# Surrogate-model predictions for possibly hypothetical materials

ML-r2SCAN+rVV10 run on amorphous Si30As10Se60 (remark: a learned potential made the glass) finished: ΔE_form = -0.31 eV/atom
ML-r2SCAN+rVV10 run on Sb(0001) on YVO4(110) (zircon structure) (remark: this method failed a lab check) finished: ideal work of separation (W_sep) = 0.26 J/m^2
ML-hybrid DFT (HSE06) run on lithium hexafluorobismuthate (21̄1̄6) (R3̄), from the bulk band edges finished: ionization potential (IP) = 12.06 eV
ML-DFT (r2SCAN) run on NbV₄AgSe₁₃ (R3) finished: formation energy = -0.67 eV/atom
ML-r2SCAN+rVV10 run on film of CdCl₂(0001) [R3̄m] on CdMgTe₂(100) [P4̄m2] [zincblende (110)] (remark: this method failed a lab check) finished: separation work = 0.14 J/m^2
ML-r2SCAN+rVV10 with HSE06 band edges run on Cs₂TeCl₆(100) [Fm3̄m]/SiO₂(101̄0) [P3₂21], lattice match 3 finished: barrier height for holes going from Cs₂TeCl₆ to SiO₂ = 2.70 eV
ML-DFT (r2SCAN) run on SrPd₂Si (Pmmn) finished: compression modulus = 72 GPa
ML-r2SCAN+rVV10 run on LiAgTe (100) (F4̄3m) finished: ionization potential (IP) = 4.60 eV
ML-DFT (r2SCAN) run on La2Lu6Mo3WO24 (P212121) finished: elastic shear modulus = 61 GPa
ML-r2SCAN+rVV10 run on amorphous Si45W39Zr16 oxide (remark: a learned potential made the glass) finished: tensile modulus = 47.3 GPa
ML-r2SCAN+D3 run on Ga₁₈Ge₂₇Se₅₅ glass (remark: a learned potential made the glass) finished: predicted band gap excluding tail states = 1.74 eV
ML-r2SCAN+rVV10 run on S₃₃Se₅₇Si₁₀ glass (remark: a learned potential made the glass) finished: tensile modulus = 10.6 GPa
ML-r2SCAN with HSE06's shift run on Cu₁₀Sb₂₆Te₆₄ glass (remark: a learned potential made the glass; this method failed a lab check) finished: predicted E_Tauc = 0.60 eV
ML-DFT (r2SCAN) run on RbLa₈Zn₆O₂₁ (P312) finished: compression modulus = 126 GPa
ML-r2SCAN+rVV10 run on Al₂Ga₂C₂SeS (Pc) (remark: without LO-TO splitting) finished: ω_max(Γ) = 700 1/cm
ML-DFT (r2SCAN) run on Mg₉In₃NiAg₂Rh₃ (C2/m) (remark: without LO-TO splitting) finished: ω_max(Γ) = 286 1/cm
ML-DFT (r2SCAN) run on Sr₈ZnN₆ (031) (C222) finished: ionization potential (IP) = 2.13 eV
ML-r2SCAN+U run on ZrMo(BS₃)₂ (R3̄) finished: m_h = 1.43 m0
ML-BEEF-vdW, on RPBE's structures run on Ni₆GeSe₂ (001) (I4mm) finished: S adsorption energy (BEEF-vdW) = 0.17 eV
ML-r2SCANh run on BaYCuO3 (Cmce) finished: optical permittivity ε_opt = 4.12
ML-DFT (r2SCAN) run on SrBi₂O(BO₃)₂ (P6₃/m) finished: ion-clamped dielectric constant (r²SCAN) = 4.32
ML-r2SCAN with HSE06 band edges run on Gd₅Si₃/ZnO(101̄0) stack (remark: this method failed a lab check; 4f levels left out) finished: n-type Schottky barrier height = -0.30 eV
ML-r2SCAN+rVV10 run on Al₀.₄Si₀.₂₅Sc₀.₂₁W₀.₁₄O₁.₈₃₅ glass (remark: a learned potential made the glass) finished: tensile modulus = 89 GPa
ML-DFT (r2SCAN) run on KThP3O10 (P-1) finished: elastic shear modulus = 25.0 GPa